Surrogate-model predictions

crystal  theory  remark  work of separation [J/m²]
Pb(111)–α-cristobalite-structured SiO$_{2}$(111) interface  surrogate r2SCAN+rVV10  this method failed a lab check: a work of adhesion's change between two substrates  0.4
Al(111) on LaGaO3(010) (orthorhombic perovskite structure)  surrogate r2SCAN+rVV10  this method failed a lab check: a work of adhesion's change between two substrates  2.33
cubic MgPd(100) covered by monoclinic TaSe$_{3}$(001)  surrogate r2SCAN+rVV10  -  1.56
tetragonal MnO$_{2}$(110) covered by monoclinic BaTi$_{2}$O$_{5}$(001)  surrogate r2SCAN+rVV10  -  0.75
cubic Pd$_{16}$S$_{7}$(110) covered by fcc Au(110)  surrogate r2SCAN+rVV10  -  2.45
tetragonal Ta$_{5}$Ge$_{3}$(110) covered by cubic Nb$_{3}$Pt(110)  surrogate r2SCAN+rVV10  -  5.07
NiAs-type RhTe(10-11) covered by hexagonal PtSn(10-11)  surrogate r2SCAN+rVV10  -  2.71
Im-3m Mo(100) on P63/m Ti3Se4(10-10)  surrogate r2SCAN+rVV10  -  2.41
rock-salt CdO(100) covered by body-centered tetragonal In(101)  surrogate r2SCAN+rVV10  this method failed a lab check: work of separation  0.98
α-Pt$_{2}$Si(112) covered by cubic Ca(100)  surrogate r2SCAN+rVV10  -  2.95
C40 TaGe$_{2}$(10-10) covered by bcc Li(100)  surrogate r2SCAN+rVV10  -  2.16
C15 YNi$_{2}$(100) covered by bcc Li(110)  surrogate r2SCAN+rVV10  -  1.8
orthorhombic Gd$_{3}$GaO$_{6}$(110) covered by fcc Pd(100)  surrogate r2SCAN+rVV10  this method failed a lab check: work of separation  1.6
C15 YRh$_{2}$(100) covered by tetragonal PaAs$_{2}$(001)  surrogate r2SCAN+rVV10  -  2.69
tetragonal K$_{2}$HgO$_{2}$(110) covered by orthorhombic MoP$_{2}$(010)  surrogate r2SCAN+rVV10  this method failed a lab check: work of separation  0.41
Pm-3m YbIn(111) on P63/mmc MoTe2(0001)  surrogate r2SCAN+rVV10  this method failed a lab check: work of separation  0.77
zircon-type YVO$_{4}$(100) covered by rhombohedral KDyS$_{2}$(0001)  surrogate r2SCAN+rVV10  -  0.32
cubic ZnSe(110) covered by orthorhombic CaZrO$_{3}$(010)  surrogate r2SCAN+rVV10  -  0.86
orthorhombic Hf$_{3}$AlN(001) covered by tetragonal ZrAl$_{3}$(001)  surrogate r2SCAN+rVV10  -  3.06
P-6m2 ZrTe(10-10) on Cm InGa3N4(010) [wurtzite (11-20)]  surrogate r2SCAN+rVV10  this method failed a lab check: work of separation  0.9
Pb(111) on B-ended ReB2(0001) (rhenium diboride structure)  surrogate r2SCAN+rVV10  this method has passed no lab check, and failed one on pairs that react  1.01
orthorhombic HfSi$_{2}$(010) covered by fcc Cu(100)  surrogate r2SCAN+rVV10  -  4.27
hexagonal AuSn(10-11) covered by body-centered tetragonal In(001)  surrogate r2SCAN+rVV10  -  1.41
cubic Li$_{2}$S(110) covered by rhombohedral MnTiO$_{3}$(01-12)  surrogate r2SCAN+rVV10  -  0.85